## Sc3Cd3CuAg2S9 in P21/c, S-site F
an ML model of the study of a defect (r2SCAN, against HSE06's band edges, with one trapped carrier's self-interaction removed) results
remark: further charges may be stable
defect formation energy at mid-gap under the most favorable growth conditions: 1.43 eV

## C13H9N2O3ReS in P-1, C interstitial, in the growth that favours it most
ML-r2SCAN with HSE06 band edges results
remark: further charges may be stable
formation energy for EF in the middle of the band gap: 2.76 eV

## MgCd3S4 in P-43m, N on S's site
an ML model of the study of a defect (r2SCAN+rVV10, against HSE06's band edges) results
remark: further charges may be stable
defect formation energy at mid-gap under the most favorable growth conditions: 2.86 eV

## ScAl7N8 in Cm, Al interstitial, in the growth that favours it most
ML-r2SCAN with HSE06 band edges results
remark: further charges may be stable
formation energy for EF in the middle of the band gap: 3.91 eV

## BaSr2As2 in P-3m1, C on As's site, in the growth that favours it most
ML-r2SCAN+rVV10 with HSE06 band edges results
remark: further charges may be stable
formation energy for EF in the middle of the band gap: 2.93 eV

## SbI3 in R-3, interstitial H atom, in the growth that favours it most
ML-r2SCAN+rVV10 with HSE06 band edges results
remark: further charges may be stable
formation energy for EF in the middle of the band gap: 1.71 eV

## AgBiP2S6 in P-1, Cl on S's site, in the growth that favours it most
ML-r2SCAN+rVV10 with HSE06 band edges results
remark: further charges may be stable
formation energy for EF in the middle of the band gap: 0.49 eV

## GeSe2 in Fdd2, Ge-site Mn, in the growth that favours it most
ML-r2SCAN+rVV10 with HSE06 band edges results
remark: further charges may be stable
formation energy for EF in the middle of the band gap: 0.92 eV

## columbite-type ZnV2O6, vanadium-site Ge, in the growth that favours it most
ML-r2SCAN with HSE06 band edges results
remark: further charges may be stable
formation energy for EF in the middle of the band gap: 1.68 eV

## Nd2MgCd7S11 in P3121, interstitial Cu atom
an ML model of the study of a defect (r2SCAN, against HSE06's band edges, with one trapped carrier's self-interaction removed) results
remark: further charges may be stable
defect formation energy at mid-gap under the most favorable growth conditions: 0.48 eV

## cuspidine (Ca4Si2O7F2), Ca-site Gd, in the growth that favours it most
ML-r2SCAN with HSE06 band edges results
remark: further charges may be stable
formation energy for EF in the middle of the band gap: -1.10 eV

## AlGeP in P3m1, P-site Zr, in the growth that favours it most
ML-r2SCAN with HSE06 band edges results
remark: further charges may be stable
formation energy for EF in the middle of the band gap: 3.51 eV

## ZnTe in P63mc, N on Te's site
an ML model of the study of a defect (r2SCAN+rVV10, against HSE06's band edges) results
remark: further charges may be stable
defect formation energy at mid-gap under the most favorable growth conditions: 1.52 eV

## Be2SnGeAs4 in I-4, Al on Be's site, in the growth that favours it most
ML-r2SCAN with HSE06 band edges results
remark: further charges may be stable
formation energy for EF in the middle of the band gap: 0.40 eV

## RhP2 in P21/c, interstitial H atom, in the growth that favours it most
ML-r2SCAN with HSE06 band edges results
remark: further charges may be stable
formation energy for EF in the middle of the band gap: 1.63 eV

## YOF in P4/nmm, O-site N, in the growth that favours it most
ML-r2SCAN with HSE06 band edges results
remark: further charges may be stable
formation energy for EF in the middle of the band gap: 1.30 eV

## HoVO4 in I41/amd, Hf on V's site, in the growth that favours it most
ML-r2SCAN with HSE06 band edges results
remark: further charges may be stable
formation energy for EF in the middle of the band gap: 2.23 eV

## CaTa4O11 in P6322, interstitial Cl
an ML model of the study of a defect (r2SCAN, against HSE06's band edges, with one trapped carrier's self-interaction removed) results
remark: further charges may be stable
defect formation energy at mid-gap under the most favorable growth conditions: 3.07 eV

## Al2SeO6 in P42/mnm, interstitial H atom
an ML model of the study of a defect (r2SCAN, against HSE06's band edges) results
remark: further charges may be stable
defect formation energy at mid-gap under the most favorable growth conditions: 0.74 eV

## Na2CsAlTe4 in I-42m, Sn on Cs's site, in the growth that favours it most
ML-r2SCAN+rVV10 with HSE06 band edges results
remark: further charges may be stable
formation energy for EF in the middle of the band gap: 1.04 eV

## Zn4Se3S in P-43m, interstitial H atom, in the growth that favours it most
ML-r2SCAN with HSE06 band edges results
remark: further charges may be stable
formation energy for EF in the middle of the band gap: 1.90 eV

## ZnSiO3 in R-3, interstitial Ni atom
an ML model of the study of a defect (r2SCAN, against HSE06's band edges, with one trapped carrier's self-interaction removed) results
remark: further charges may be stable
defect formation energy at mid-gap under the most favorable growth conditions: 2.69 eV

## MgZnO2 in Pmc21, Mg-site Mn
an ML model of the study of a defect (r2SCAN, against HSE06's band edges, with one trapped carrier's self-interaction removed) results
remark: further charges may be stable
defect formation energy at mid-gap under the most favorable growth conditions: -0.27 eV

## LiGdO2 in P21/c, Li-on-Gd antisite, in the growth that favours it most
ML-r2SCAN with HSE06 band edges results
remark: further charges may be stable
formation energy for EF in the middle of the band gap: 0.05 eV

## MgBi2S4 in Fd-3m, Mg vacancy, in the growth that favours it most
ML-r2SCAN with HSE06 band edges results
remark: further charges may be stable
formation energy for EF in the middle of the band gap: 0.72 eV

## MgGeAsP in I212121, As vacancy, in the growth that favours it most
ML-r2SCAN+rVV10 with HSE06 band edges results
remark: further charges may be stable
formation energy for EF in the middle of the band gap: 2.19 eV

## AlWO4 in C2/m, N on O's site, in the growth that favours it most
ML-r2SCAN with HSE06 band edges results
remark: further charges may be stable
formation energy for EF in the middle of the band gap: 1.22 eV

## Ga7AlAs8 in F-43m, As-site Pb
an ML model of the study of a defect (r2SCAN, against HSE06's band edges) results
remark: further charges may be stable
defect formation energy at mid-gap under the most favorable growth conditions: 1.40 eV

## Ca3SeS2 in P-3m1, Se-site N, in the growth that favours it most
ML-r2SCAN with HSE06 band edges results
remark: further charges may be stable
formation energy for EF in the middle of the band gap: 1.43 eV

## Ag3AsS4 in Pmn21, Ge on S's site
an ML model of the study of a defect (r2SCAN, against HSE06's band edges) results
remark: further charges may be stable
defect formation energy at mid-gap under the most favorable growth conditions: 2.29 eV

## Al4C3 in R-3m, N on C's site, in the growth that favours it most
ML-r2SCAN with HSE06 band edges results
remark: further charges may be stable
formation energy for EF in the middle of the band gap: -0.13 eV

## Ta2Ni3S8 in Pbam, Ti on Ta's site, in the growth that favours it most
ML-r2SCAN with HSE06 band edges results
remark: further charges may be stable
formation energy for EF in the middle of the band gap: 0.57 eV